# Surrogate-model predictions

ML-r2SCAN+rVV10 run on amorphous Si–Sc–Al–O (17.2 at.% Si, 15.7 at.% Sc, 3.7 at.% Al and 63.4 at.% O) (remark: a learned potential made the glass) finished: per-atom formation energy = -3.3 eV per atom
ML-HSE06 + SOC run on CdTe0.9375Se0.0625/Mg0.75Cd0.25Te interface on a (001) ZnTe substrate (remark: this method failed a lab check) finished: CBM of Cd0.25Mg0.75Te relative to CdSe0.0625Te0.9375 = 0.8 eV
ML-r2SCAN+rVV10 with HSE06 band edges run on P-62m TaN(10-10) on P21/c La2SiO5(100) (remark: this method failed a lab check) finished: n-type SBH = 1.9 eV
ML-DFT (r2SCAN) run on V-Mo-Tc compound V6MoTc2 in C2/m finished: rigidity modulus = 90 GPa
ML-hybrid DFT (HSE06) run on Sb2B3N3Se2Br2 in P321 finished: estimated band gap Eg = 1.8 eV
ML-RPBE run on LiPt26LaSe18P3 (0001) in R3 finished: energy of hydrogen adsorption with the revised Perdew–Burke–Ernzerhof (RPBE) functional = -0.2 eV
ML-r2SCAN and HSE06 run on Sr2CrNbS6 in C2/m finished: ε∞ = 9
ML-r2SCAN with HSE06 band edges run on GaN(0001)–Pt5Ga3 interface (remark: this method failed a lab check) finished: n-type SBH = 1.3 eV
ML-DFT (r2SCAN) run on Al3Zr on amorphous Al2O3 (remark: a learned potential made the glass; this method failed a lab check) finished: effective gate work function φm,eff = 3.7 eV
ML-DFT (r2SCAN) run on amorphous Si–Sr–O–N (35.3 at.% Si, 1.1 at.% Sr, 47.7 at.% O and 15.9 at.% N) (remark: a learned potential made the glass) finished: estimated Eg including tail states = 3.7 eV
ML-r2SCAN+rVV10 with HSE06 band edges run on Ba3MgNb2O9(10-12) deposited on BaNb2O6(021) finished: VBM of Ba3MgNb2O9 relative to BaNb2O6 = 0.4 eV
ML-r2SCAN+rVV10 run on Mn2Sn4Ge3Te3S6 in P-1 finished: rigidity modulus = 17 GPa
ML-hybrid DFT (HSE06) run on rubidium cadmium neptunium oxide (RbCdNpO4) in I4mm finished: estimated band gap Eg = 2.8 eV
ML-r2SCAN+rVV10 with HSE06 band edges run on TiAl(101)/polar orthorhombic hafnia-type HfO2(210) stack finished: n-type SBH = 1.8 eV
ML-r2SCAN+rVV10 run on samarium gallium telluride (Sm2Ga2Te) in R-3m, (01-15) face finished: workfunction = 3.7 eV
ML-r2SCAN+rVV10 run on gallium aluminum telluride (GaAl3Te4) in P3m1 finished: estimated band gap Eg = 1.0 eV
ML-DFT (r2SCAN) run on scandium platinum antimonide (ScPtSb) in F-43m, antimony–scandium anti-site defect pair, charge: 0 finished: antisite pair formation energy (nearby sites) = 5.3 eV
ML-r2SCAN+rVV10 run on CdBiF5·7H2O in P-1 finished: estimated band gap Eg = 5.1 eV
ML-r2SCAN+U and HSE06 run on potassium indium plutonium bromide (K2InPuBr6) in P21/c finished: total (electronic + ionic) dielectric constant = 9
ML-hybrid DFT (HSE06) run on C17H15NNiO5S in P-1 finished: estimated band gap Eg = 3.5 eV
ML-DFT (r2SCAN) run on Ba2WO5 in Cmc21 finished: ε∞ = 3.6
ML-DFT (r2SCAN) run on F-terminated diamond(111)–MgCu2 interface finished: interfacial energy = -4.7 J/m²
ML-r2SCAN+U run on calcium manganese aluminum oxide (CaMnAl2O6) in P212121 finished: rigidity modulus = 109 GPa
ML-r2SCAN, averaged at 300 K, over all directions run on BaY6Si3Ga6O24F2 in P3m1 finished: ⟨mh*⟩ = 9 m₀
ML-DFT (r2SCAN) run on YAl(BO3)2 in Ibam, Y and O on each other's sites, charge: 0 finished: antisite pair formation energy (nearby sites) = 11.0 eV
ML-DFT (r2SCAN) run on Th3Al5Cu15AsOs6 in P21/m finished: plasma energy = 2.4 eV
an ML model of a dielectric-dependent hybrid + SOC run on AgNbO3/PbHfO3 interface on a (001) KTaO3 substrate (remark: this method failed a lab check) finished: CBM of PbHfO3 relative to AgNbO3 = 0.8 eV
ML-hybrid DFT (HSE06) run on cadmium silicon arsenide (CdSiAs2) in I-42d, C_{As} (remark: further charges may be stable) finished: (1−/0) charge transition level above the VBM = 0.0 eV
ML-DFT (r2SCAN) run on amorphous SiO2/HfO2 with a mixed-oxide dipole layer (75% Sc, 25% Pr) (remark: a learned potential made the glass; this method failed a lab check; the HfO2 is largely crystalline) finished: ΔVT = -0.27 V
ML-r2SCAN+U run on Cu2SiO4 in Imma (remark: without LO-TO splitting) finished: highest-frequency Γ mode without LO–TO splitting = 979 cm^-1
ML-DFT (r2SCAN) run on sodium tin oxide (Na2Sn2O5) in Pbca finished: bulk modulus K = 91 GPa
ML-DFT (r2SCAN) run on amorphous Al–Ge–Si–O (21 at.% Al, 9.6 at.% Ge, 6.3 at.% Si and 63.2 at.% O) (remark: a learned potential made the glass) finished: static dielectric constant = 8